Machine-learning estimates, not calculations

garnet Y<sub>3</sub>Al<sub>5</sub>O<sub>12</sub> in Ia-3d, interstitial vanadium diffusion, +2 charge state | estimated r2SCAN | migration barrier: 1.16 eV
HfZrO4 in Pc, Ag on Hf's site next to a vacancy of Zr, an ordered alloy | ML-estimated HSE06 | E<sub>bind</sub> (Fermi level in the middle of the gap, energy cost of separating the pair): -1.17 eV